At the ML-r2SCAN+rVV10 shifted to the HSE06 gap level, CsYMnSe$_{3}$ (Cmcm) shows an index of refraction at 589 nm of 2.39.
At the ML-r2SCAN+rVV10 shifted to the HSE06 gap level, Tl$_{2}$CoBrCl$_{3}$ (Amm2) shows an index of refraction at 589 nm of 2.07.
According to ML-r2SCAN+rVV10 shifted to the HSE06 gap, rhombohedral Cl₈CsLaZn₂ (R-3) has an index of refraction at 589 nm of 1.72.
According to ML-r2SCAN shifted to the HSE06 gap + SOC, Cr$_{4}$Po$_{4}$I$_{3}$Br (P$\bar{1}$) has an index of refraction at 589 nm of 3.10.
According to ML-r2SCAN shifted to the HSE06 gap, Li8Ca2ZnWS3O19 (P-1) has an index of refraction at 589 nm of 1.75.
At the ML-r2SCAN shifted to the HSE06 gap level, PtNb$_{2}$O$_{6}$ (R3) shows an index of refraction at 589 nm of 2.77.
At the ML-r2SCAN+rVV10 shifted to the HSE06 gap level, LaSe$_{2}$I$_{2}$ (P$\bar{1}$) shows an index of refraction at 589 nm of 2.63.
At the ML-r2SCAN+rVV10 shifted to the HSE06 gap level, Ge$_{4}$H$_{15}$N$_{5}$O$_{5}$S (P$\bar{1}$) shows an index of refraction at 589 nm of 1.74.
At the ML-r2SCAN+U+rVV10 shifted to the HSE06 gap level, TlFeBr$_{3}$ (Pnma) shows an index of refraction at 589 nm of 2.23.
According to ML-r2SCAN+U shifted to the HSE06 gap, trigonal O₆RhTeV (P-31c) has an index of refraction at 589 nm of 3.03.
At the ML-r2SCAN shifted to the HSE06 gap level, RbSn(SO4)2 (P-1) shows an index of refraction at 589 nm of 1.71.
At the ML-r2SCAN shifted to the HSE06 gap level, Ba$_{2}$AlOsO$_{6}$ (Fm$\bar{3}$m) shows an index of refraction at 589 nm of 2.53.
According to ML-r2SCAN+U shifted to the HSE06 gap, NiSi2O5 (C2/c) has an index of refraction at 589 nm of 1.67.
According to ML-r2SCAN+rVV10 shifted to the HSE06 gap, ThHTeF (R3m) has an index of refraction at 589 nm of 3.06.
At the ML-r2SCAN+rVV10 shifted to the HSE06 gap level, C$_{22}$H$_{34}$N$_{2}$Mg$_{2}$O$_{20}$ (P$\bar{1}$) shows an index of refraction at 589 nm of 1.70.
At the ML-r2SCAN+rVV10 shifted to the HSE06 gap level, FrCsH$_{2}$Cl$_{4}$ (Immm) shows an index of refraction at 589 nm of 1.63.
According to ML-r2SCAN+rVV10 shifted to the HSE06 gap, TlTaBr$_{3}$Cl$_{3}$ (R3m) has an index of refraction at 589 nm of 2.23.
According to ML-r2SCAN shifted to the HSE06 gap, BaCuN2O7 (P21/c) has an index of refraction at 589 nm of 1.73.
At the ML-r2SCAN+rVV10 shifted to the HSE06 gap level, Rb3PaS8 (I-42m) shows an index of refraction at 589 nm of 2.24.
According to ML-r2SCAN+U+rVV10 shifted to the HSE06 gap, FeBa$_{2}$F$_{6}$ (P$\bar{3}$c1) has an index of refraction at 589 nm of 1.59.
At the ML-r2SCAN+rVV10 shifted to the HSE06 gap level, K2CeScS4 (P2/m) shows an index of refraction at 589 nm of 2.16.
According to ML-r2SCAN shifted to the HSE06 gap, CsKRb$_{2}$F$_{4}$ (P2) has an index of refraction at 589 nm of 1.45.
According to ML-r2SCAN shifted to the HSE06 gap, Sc$_{2}$Mo$_{3}$O$_{12}$ (C2/c) has an index of refraction at 589 nm of 2.22.
At the ML-r2SCAN shifted to the HSE06 gap level, Ba$_{2}$BeBi$_{24}$H$_{26}$ (P1) shows an index of refraction at 589 nm of 3.74.
At the ML-r2SCAN+U shifted to the HSE06 gap level, KPbTaF6 (P3m1) shows an index of refraction at 589 nm of 1.70.
According to ML-r2SCAN+rVV10 shifted to the HSE06 gap, K$_{2}$SnTe$_{2}$Se (C2/m) has an index of refraction at 589 nm of 2.62.
According to ML-r2SCAN+U+rVV10 shifted to the HSE06 gap, MnVP$_{2}$O$_{10}$ (C2) has an index of refraction at 589 nm of 2.42.
According to ML-r2SCAN+rVV10 shifted to the HSE06 gap, CsMnBr$_{2}$Cl (Cmcm) has an index of refraction at 589 nm of 1.83.
At the ML-r2SCAN+U+rVV10 shifted to the HSE06 gap level, CaMnV$_{6}$S$_{2}$Cl$_{18}$ (P2$_{1}$) shows an index of refraction at 589 nm of 2.10.
According to ML-r2SCAN shifted to the HSE06 gap, U$_{2}$V$_{2}$O$_{11}$ (P2$_{1}$/c) has an index of refraction at 589 nm of 2.05.
At the ML-r2SCAN shifted to the HSE06 gap level, Ra$_{4}$Ta$_{2}$O$_{9}$ (P6$_{3}$/m) shows an index of refraction at 589 nm of 1.95.
At the ML-r2SCAN+rVV10 shifted to the HSE06 gap level, ScSbSe$_{3}$ (R3m) shows an index of refraction at 589 nm of 4.48.